Estimated by a model fitted to DFT

rutile SnO2, nearest-neighbour pair of interstitial Sn and an interstitial Cr atom by surrogate HSE06 => binding energy (positive if they attract) (Cr_i(0) + Sn_i(+2) + 2 e⁻ → Cr_i–Sn_i(0)) 1.38 eV
ZnTe [F-43m], Sc_int(+3), zinc-blende by ML-predicted r2SCAN => diffusion barrier 1.21 eV
monoclinic HfO2 [P21/c], C on O's site next to Li on Hf's site by ML-predicted HSE06 => binding energy of the complex formed via C_O(+1) + Li_Hf(-3) → C_O–Li_Hf(-2) 1.74 eV
zinc-blende AlAs [F-43m], one Cl atom in place of a host As atom and an extra Cl atom between lattice sites side by side by ML-HSE06 => stabilization energy of the pair in Cl_As(+2) + Cl_i(+1) → Cl_As–Cl_i(+3) -0.15 eV
wurtzite AlN [P63mc], nearest-neighbor pair of Ta in place of one Al atom and Mn on the Al site by ML-HSE06 (remark: shallow levels aren't counted) => ε(+2/+1) measured down from the conduction band edge 4.41 eV
rock-salt MgO, substitutional nickel on the magnesium sublattice paired with a nitrogen atom at an interstitial site by ML-predicted HSE06 (remark: shallow levels aren't counted) => -1/-2 thermodynamic level below the CBM 0.87 eV
BAs, Hf on interstitial sites, q = +2, zinc-blende by ML-HSE06 => kinetic barrier to long-range diffusion 2.52 eV
orthorhombic Si2N2O, first-neighbour pair formed by the C_Si substitutional defect and substitutional Be on the Si site by ML-predicted HSE06 => charge-neutral pair binding energy 1.2 eV
BeO, Br in interstitial configuration in charge state -1, wurtzite by estimated r2SCAN => rate-limiting migration barrier 1.85 eV
CdTe [F-43m], interstitially diffusing La with charge +3, zinc-blende by surrogate r2SCAN => migration energy 1.1 eV
crystalline InGaZnO4, with Ga and Zn ordered in rows, P on Zn's site next to W on In's site by ML-estimated HSE06 (remark: shallow levels aren't counted) => +6/+5 level, VBM-referenced 1.57 eV
YOF [R-3m], lanthanum migration by the interstitial mechanism, rhombohedral, charge +3 by estimated HSE06 => diffusion barrier 2.45 eV
alpha-quartz SiO2, As on the Si site paired with interstitial N by estimated HSE06 => complex binding energy, As_Si(+1) + N_i(+2) → As_Si–N_i(+3) -2.21 eV
α-Al2O3, Li_Al-Mg_Al pair by ML-predicted HSE06 (remark: shallow levels aren't counted) => energy of the -2/-3 transition above the valence band top 2.32 eV
zircon, ZrSiO4, Be substituting for Si paired with Mg replacing a Zr atom by estimated HSE06 => stabilization energy of the pair in Be_Si(+1) + Mg_Zr(+1) → Be_Si–Mg_Zr(+2) 0.72 eV
β-Ga2O3, +1 state of In(i) by ML-predicted r2SCAN => rate-limiting migration barrier 0.94 eV